Output of a DFT surrogate:

tetragonal Zr3Si(110)/cubic GaAs(110) by ML-r2SCAN+rVV10 → shortest distance across 2.56 Å
orthorhombic Ir2Si(010)/orthorhombic Bi2SiO5(110) by ML-r2SCAN+rVV10 → shortest distance across 1.65 Å
cubic Ir(111)/trigonal AgScSe2(0001) by ML-r2SCAN+rVV10 → shortest distance across 2.65 Å
tetragonal ZnF2(100)/hexagonal WTe2(0001) by ML-r2SCAN+rVV10 → shortest distance across 3.10 Å
Pm-3m KTaO3(110) on I-42d CuGaSe2(101) by ML-r2SCAN+rVV10 → shortest distance across 1.91 Å
P-3m1 SrMg2As2(0001) on Fm-3m ZrO2(111) by ML-r2SCAN+rVV10 → shortest distance across 2.01 Å
cubic GaAs(110)/cubic Gd2O3(110) by ML-r2SCAN+rVV10 → shortest distance across 1.90 Å
rhombohedral Y2C(0001)/cubic SrTiO3(110) by ML-r2SCAN+rVV10 → shortest distance across 2.25 Å
Fm-3m Pt(100) on Pm-3m NbRh3(111) by ML-r2SCAN+rVV10 → shortest distance across 2.68 Å
hexagonal NdGa2(10-12)/trigonal BaMg2P2(0001) by ML-r2SCAN+rVV10 → shortest distance across 2.64 Å
rhombohedral Sr2NBr(10-14)/hexagonal LaSeF(10-10) by ML-r2SCAN+rVV10 → shortest distance across 2.34 Å
fcc Pt(110)/cubic ScPd3(110), coincidence cell 3 by ML-r2SCAN+rVV10 → shortest distance across 2.63 Å